Surrogate-model predictions

We ran ML-r²SCAN+rVV10 on an orthorhombic Ni3B (001)/cubic Mo3Ge (100) stack and found that its ideal work of separation is 5.14 J m⁻².

When an orthorhombic Cu2GeTe3 (101)/tetragonal WSi2 (101) stack is calculated with ML-r²SCAN+rVV10, the ideal work of separation is 1.55 J m⁻².

When Pm-3m BaSnO3(100) on Fd-3m Si(100) is calculated with ML-r²SCAN+rVV10, the ideal work of separation is 2.9 J m⁻².

When a monoclinic Ta6S (100)/rhombohedral Y2C (10-14) stack is calculated with ML-r²SCAN+rVV10, the ideal work of separation is 2.39 J m⁻².

We ran ML-r²SCAN+rVV10 on a D88 Ti5Si3 (10-10)/α-Ti3SiC2 (0001) stack and found that its ideal work of separation is 4.35 J m⁻².

When an orthorhombic NiSi (001)/tetragonal Pt3Ge (211) stack is calculated with ML-r²SCAN+rVV10, the ideal work of separation is 3.7 J m⁻².

We ran ML-r²SCAN+rVV10 on a fcc Pt (111)/tetragonal Y2BiO2 (001) stack and found that its ideal work of separation is 4.03 J m⁻².

We ran ML-r²SCAN+rVV10 on a cubic BN (110)/rhombohedral B6As (10-11) stack and found that its ideal work of separation is 1.28 J m⁻².

We ran ML-r²SCAN+rVV10 on Cm ScAl3N4(010) [wurtzite (11-20)] on P63/mmc K3P(10-10) and found that its ideal work of separation is 0.72 J m⁻².

When a cubic ScPt (111)/orthorhombic FeP2 (101) stack is calculated with ML-r²SCAN+rVV10 (remark: this method failed a lab check: work of separation), the ideal work of separation is 2.78 J m⁻².

We ran ML-r²SCAN+rVV10 on Pm-3m PrCd(110) on I41/a CaZnF4(101) (remark: this method failed a lab check: work of separation) and found that its ideal work of separation is 1.81 J m⁻².

We ran ML-r²SCAN+rVV10 on an orthorhombic ZrPtGe (001)/hexagonal Ti2AlC (0001) stack and found that its ideal work of separation is 4.34 J m⁻².